Surrogate-model predictions for real and hypothetical materials (not simulated directly).

- La$_2$Mn$_2$O$_7$ (Fd-3m): ML-r2SCAN+U and PBEsol+U ionic permittivity 20
- Ba4OsCu (P2/m): ML-r2SCAN+rVV10 spin polarisation of current -1 %
- MgNi$_3$B (Pm-3m): ML-r2SCAN meta-GGA cohesive energy 4.6 eV/atom
- Ba2CaAlO4F (Ima2): ML-r2SCAN meta-GGA hole density of states mass 4 m_e
- PrAu2Al2 (P4/nmm): ML-r2SCAN meta-GGA transverse sound speed 2.1 km/s
- perovskite bismuth indate (Pna2$_1$), substitutional fluorine impurity at the oxygen site, in the growth that favours it most: ML-r2SCAN with HSE06 band edges (remark: further charges may be stable) formation energy with Fermi level at valence band top (charge 0) 1.6 eV
- IrSbS (P2$_1$3): ML-r2SCAN meta-GGA transverse sound speed 3.1 km/s
- Cs$_2$CaCd$_2$Te$_4$ (C2/m): ML-r2SCAN+rVV10 shifted to the HSE06 gap onset of direct absorption at 1 per μm 2.4 eV